Machine-learning estimates, not calculations

{"formula": "CuAl₂ (110) deposited on CuBS₂ (103)", "xc": "ML-estimated r2SCAN+rVV10", "remark": "this method failed a lab check: work of separation", "separation work [J m-2]": 1.25}
{"formula": "P-3m1 MgI2(0001) on R-3m NiCl2(0001)", "xc": "ML-estimated r2SCAN+rVV10", "separation work [J m-2]": 0.21}
{"formula": "NdCd (110) deposited on MoN (101̄0)", "xc": "ML-estimated r2SCAN+rVV10", "separation work [J m-2]": 2.95}
{"formula": "Ti₂InN (101̄0) deposited on Pt (100)", "xc": "ML-estimated r2SCAN+rVV10", "separation work [J m-2]": 3.41}
{"formula": "Be (0001) deposited on AuSn (101̄0)", "xc": "ML-estimated r2SCAN+rVV10", "separation work [J m-2]": 1.36}
{"formula": "InP (100) deposited on Ba₃TiS₅ (001)", "xc": "ML-estimated r2SCAN+rVV10", "separation work [J m-2]": 0.97}
{"formula": "Nb₂C (011) deposited on Cu₂ZnGeSe₄ (001)", "xc": "ML-estimated r2SCAN+rVV10", "remark": "this method failed a lab check: work of separation", "separation work [J m-2]": 1.91}
{"formula": "Cr₃Si (111) deposited on PmPo (100)", "xc": "ML-estimated r2SCAN+rVV10", "separation work [J m-2]": 2.34}
{"formula": "CoSi (110) deposited on Ti₂N (110)", "xc": "ML-estimated r2SCAN+rVV10", "separation work [J m-2]": 4.26}
{"formula": "VB₂ (101̄1) deposited on BaCu₂Se₂ (001)", "xc": "ML-estimated r2SCAN+rVV10", "remark": "this method failed a lab check: work of separation", "separation work [J m-2]": 1.78}
{"formula": "Zr₂Si (101) deposited on CuGaSe₂ (103)", "xc": "ML-estimated r2SCAN+rVV10", "remark": "this method failed a lab check: work of separation", "separation work [J m-2]": 2.5}
{"formula": "tetragonal BaTiO₃ (110) deposited on Ga₂Se₃ (010)", "xc": "ML-estimated r2SCAN+rVV10", "separation work [J m-2]": 1.11}
{"formula": "Pb (111)–LaScO₃ (001) interface", "xc": "ML-estimated r2SCAN+rVV10", "remark": "this method failed a lab check: a work of adhesion's change between two substrates", "ideal work of separation (W_sep) [J m-2]": 0.59}
{"formula": "Ti₃Se₄ (101̄0) deposited on tetragonal ZrO₂ (101)", "xc": "ML-estimated r2SCAN+rVV10", "remark": "this method failed a lab check: work of separation", "separation work [J m-2]": 1.32}
{"formula": "LaB₆ (111) deposited on InN (0001)B", "xc": "ML-estimated r2SCAN+rVV10", "remark": "this method failed a lab check: work of separation", "separation work [J m-2]": 2.39}
{"formula": "Pm-3m PrB6(111) on I41/amd TbPO4(110)", "xc": "ML-estimated r2SCAN+rVV10", "remark": "this method failed a lab check: work of separation", "separation work [J m-2]": 1.17}
{"formula": "ZrMo₂ (100) deposited on Ru₂Si (001)", "xc": "ML-estimated r2SCAN+rVV10", "separation work [J m-2]": 4.93}
{"formula": "Al (111) deposited on ZrRu (100)", "xc": "ML-estimated r2SCAN+rVV10", "separation work [J m-2]": 4.93}
{"formula": "Ir(111) on B-ended MgB2(10−14) (aluminium diboride structure)", "xc": "ML-estimated r2SCAN+rVV10", "remark": "this method has passed no lab check, and failed one on pairs that react", "ideal work of separation (W_sep) [J m-2]": 3.61}
{"formula": "TiSb₂ (110) deposited on Na₂O (110)", "xc": "ML-estimated r2SCAN+rVV10", "remark": "this method failed a lab check: work of separation", "separation work [J m-2]": 0.97}
{"formula": "I-42d MgGeP2(001) on P4/nmm PrSF(001)", "xc": "ML-estimated r2SCAN+rVV10", "separation work [J m-2]": 0.9}
{"formula": "Bi (011̄2) deposited on GeSe (100)", "xc": "ML-estimated r2SCAN+rVV10", "remark": "this method failed a lab check: work of separation", "separation work [J m-2]": 0.38}
{"formula": "TbTe (100) deposited on BaAg₅ (101̄0)", "xc": "ML-estimated r2SCAN+rVV10", "separation work [J m-2]": 1.05}
{"formula": "BiInO₃ (010) deposited on LaLuO₃ (001)", "xc": "ML-estimated r2SCAN+rVV10", "separation work [J m-2]": 2.64}
{"formula": "Ca (111)–Sc₂Si₂O₇ (110) interface", "xc": "ML-estimated r2SCAN+rVV10", "remark": "this method failed a lab check: a work of adhesion's change between two substrates", "ideal work of separation (W_sep) [J m-2]": 1.13}
{"formula": "Bi (011̄2) deposited on V₅Si₃ (100)", "xc": "ML-estimated r2SCAN+rVV10", "separation work [J m-2]": 2.87}
{"formula": "RuP₂ (101) deposited on ZrOS (100)", "xc": "ML-estimated r2SCAN+rVV10", "separation work [J m-2]": 1.96}
{"formula": "Pm-3m CoGa(110) on R-3m KLaTe2(11-20)", "xc": "ML-estimated r2SCAN+rVV10", "remark": "this method failed a lab check: work of separation", "separation work [J m-2]": 0.98}
{"formula": "LaSeF (101̄0) deposited on NdOBr (001)", "xc": "ML-estimated r2SCAN+rVV10", "separation work [J m-2]": 0.5}
{"formula": "hexagonal GaN (0001)A deposited on Rb₂S (111)", "xc": "ML-estimated r2SCAN+rVV10", "separation work [J m-2]": 0.54}
{"formula": "Mg₂Sn (110) deposited on CaZn₂As₂ (101̄1)", "xc": "ML-estimated r2SCAN+rVV10", "separation work [J m-2]": 0.61}
{"formula": "FeCo (110) deposited on Ba₂ZnSb₂ (010)", "xc": "ML-estimated r2SCAN+rVV10", "remark": "this method failed a lab check: work of separation", "separation work [J m-2]": 1.45}